Machine-learning estimates, not calculations

compound & space group & system & theory & remark & result \\
\hline
cubic yttria & - & complex of an interstitial Be atom and an interstitial vanadium atom & ML-hybrid DFT (HSE06) & - & binding energy (positive if they attract) (Be_i(0) + vanadium_i(0) → Be_i–vanadium_i(0)) 0.59 eV \\
nickel & - & diffusion of Ni-site Pt via Ni vacancies & ML-predicted DFT (r2SCAN) & - & migration barrier 1.42 eV \\
cubic BAs & F-43m & interstitial Cu next to interstitial H & ML-hybrid DFT (HSE06) & - & binding energy (positive if they attract) (Cu_i(+1) + H_i(+1) → Cu_i–H_i(+2)) -0.17 eV \\
α-quartz silicon dioxide & P3_221, trigonal & complex of Si-site Na and an interstitial Cu atom (Na_Si–Cu_i) & ML-hybrid DFT (HSE06) & shallow levels aren't counted & transition level above valence band (+3/+2) 0.01 eV \\